Approximate values from a learned model for possibly hypothetical materials.

Crystal & Space group & Case & Method & Remark & Result \\
\hline
LaAl0.25Y0.75O3/LaScO3 on LaSc0.25In0.75O3(001) & - & - & an ML model of a dielectric-dependent hybrid+SOC & this method failed a lab check & valence band offset of the first layer with respect to the second layer -0.01 eV \\
Hf3Zr3I16Br8 & P3m1 & - & ML-r2SCAN meta-GGA & - & compression modulus 8.0 GPa \\
Ti$_3$Tc–a-SiO$_2$ interface & - & - & ML-r2SCAN meta-GGA & a learned potential made the glass & unrelaxed W$_{sep}$ 3.02 J/m^2 \\
Cu$_3$F$_{12}$In$_2$ & No. 21 & - & ML-r2SCAN meta-GGA & - & compression modulus 73 GPa \\
amorphous SiO$_2$/HfO$_2$ interface modified by an oxide layer of 75 at.% Gd and 25 at.% B on a cation basis & - & - & ML-r2SCAN meta-GGA & a learned potential made the glass; this method failed a lab check; the HfO2 is largely crystalline & threshold voltage shift -0.365 V \\
C$_4$CsKN$_4$Ni & No. 15 & - & ML-r2SCAN meta-GGA & - & r2SCAN electronic dielectric constant 2.45 \\
BiSbO4 & Cmc21 & (110) surface, from the bulk band edges & ML-HSE06 hybrid DFT & - & ionization energy 7.22 eV \\
amorphous Hf$_{0.64}$Al$_{0.19}$Si$_{0.17}$O$_{1.905}$ & - & - & ML-r²SCAN+rVV10 & a learned potential made the glass & volumetric mass density 7.27 g cm⁻³ \\